Machine-learned estimates follow: all values approximate what the named method would give, and none is a calculation or measurement. Some random noise has been added.

With ML-HSE06, the pair binding energy (neutral charge states, negative if unbound) for Ge at a site normally held by W immediately neighbouring a single W vacancy in single-layer WSe₂ is 0.9 eV.
The table lists the ML-r2SCAN relaxed separation work (lower of the values for leaving the impurity on the film or on the substrate) for the interface between Ag(001) and Ta-terminated TaN(0001) (ε-TaN structure) containing P at 1.07 monolayer coverage (remark: not checked against measurements) as 1.03 J/m^2.
If you need the binding energy (positive if they attract) (between neutral defects) for substitutional Te on the Sb site neighboring a H interstitial defect in gallium(III) antimonide (GaSb), ML-HSE06 gives about 0.2 eV.
Density functional theory with ML-r2SCAN puts the minimum segregation energy (interface minus semiconductor interior, at the most favourable site) for the Pd interstitial in the interfacial region of Sc₃Si₅/SiGe(100) (remark: an idealized interface) at -1.75 eV.
For the relaxed separation work (lower of the values for leaving the impurity on the film or on the substrate) of the Nb(110)/NbO(110) (niobium monoxide type) junction incorporating 11.0 atoms/nm² of N (remark: not checked against measurements), ML-r2SCAN yields about 3.3 J/m^2.
If you need the association energy (energy cost of separating the pair) for neutral pair from neutral constituents for the Cd-O pair (Cd$_\text{Si}$–O$_\text{i}$) in zinc-blende Si$_{0.5}$Ge$_{0.5}$ (No. 216, chemically ordered alloy), ML-HSE06 gives about 1.0 eV.
[ML-HSE06] The binding energy (positive if they attract) (between neutral defects) for the N_i-Te_O associate in monoclinic ZrO2 (P21/c, monoclinic) is 2.13 eV.
The ML-r2SCAN functional places the bulk-to-interface segregation energy for Sn at a site normally held by Si placed at the Rh₂Si (Co2Si type)-on-Si(111) interface (remark: an idealized interface) at about -0.2 eV.
